Estimated by a model fitted to DFT

Calculations on a film of Au (001) on PbF2 (111) with surrogate r2SCAN+rVV10 (remark: this method failed a lab check: a work of adhesion's change between two substrates) yield a work of separation of 0.61 J m-2.

With surrogate r2SCAN+rVV10, we obtain for the P4/mmm MnPt (001)/I-42m Cu2CdSnS4 (001) interface (remark: this method failed a lab check: work of separation) a work of separation of 2.3 J m-2.

Calculations on the I41/amd TaBO4 (100)/I-42d CuGaSe2 (101) interface with surrogate r2SCAN+rVV10 yield a work of separation of 0.51 J m-2.

With surrogate r2SCAN+rVV10, we obtain for P42/ncm AuI(001) on I41/a SrWO4(001) a work of separation of 0.24 J m-2.

With surrogate r2SCAN+rVV10, we obtain for the F-43m InP (100)/F-43m CdSe (110) interface a work of separation of 0.67 J m-2.

Calculations on Fd-3m PrMg2(111) on Fm-3m Pt(111) with surrogate r2SCAN+rVV10 yield a work of separation of 4.33 J m-2.

With surrogate r2SCAN+rVV10, we obtain for the Fm-3m TiN (100)/Fm-3m LiI (111) interface (remark: this method failed a lab check: work of separation) a work of separation of 0.47 J m-2.

Calculations on the P4/nmm ZrSiS (001)/P4/nmm AcOCl (001) interface with surrogate r2SCAN+rVV10 (remark: this method failed a lab check: work of separation) yield a work of separation of 0.32 J m-2.

Calculations on the Fm-3m Cu (111)/P-3m1 Co2AlSi2 (11-20) interface with surrogate r2SCAN+rVV10 yield a work of separation of 3.19 J m-2.

With surrogate r2SCAN+rVV10, we obtain for the I4/mmm Ba2SnO4 (001)/Pmmm KAuO2 (010) interface a work of separation of 0.35 J m-2.

Calculations on Rh(111) on TiSi2(111) (C49 structure) with surrogate r2SCAN+rVV10 (remark: this method has passed no lab check, and failed one on pairs that react) yield a work of separation of 4.7 J m-2.

Calculations on Pnma Ni3B(011) on I41/amd Mg2NF(001) with surrogate r2SCAN+rVV10 (remark: this method failed a lab check: work of separation) yield a work of separation of 2.19 J m-2.